Machine-learning estimates, not calculations

Within surrogate r²SCAN+rVV10, a Fm-3m HoN(100)/P4/nmm Bi2OS2(001) junction is found to have a work of separation of 0.65 J/m².
Within surrogate r²SCAN+rVV10, a P4/nmm LaSF(001)/R-3m CuAlO2(01-12) junction is found to have a work of separation of 0.59 J/m².
Within surrogate r²SCAN+rVV10, Co(0001) on Sc-ended ScB2(0001) (aluminium diboride structure) (remark: this method has passed no lab check, and failed one on pairs that react) is found to have a work of separation of 4.04 J/m².
Within surrogate r²SCAN+rVV10, Cmcm NbB(010) on Fm-3m Cs2PtCl6(100) (remark: this method failed a lab check: work of separation) is found to have a work of separation of 0.55 J/m².
a P-3m1 Mg3Sb2(10-11)/Pbcn Rh2S3(100) junction was studied in surrogate r²SCAN+rVV10, where its work of separation equals 1.15 J/m².
Within surrogate r²SCAN+rVV10, an Im-3m Li(100)/P4/nmm SnO(001) junction (remark: this method failed a lab check: work of separation) is found to have a work of separation of 0.55 J/m².
a Cmmm BiTi8O7(010)/P6_3/mmc Ti2GaN(0001) junction was studied in surrogate r²SCAN+rVV10, where its work of separation equals 3.32 J/m².
Within surrogate r²SCAN+rVV10, a C2/m NbAs2(20-1)/P6_3/mmc PtSn(10-10) junction is found to have a work of separation of 1.56 J/m².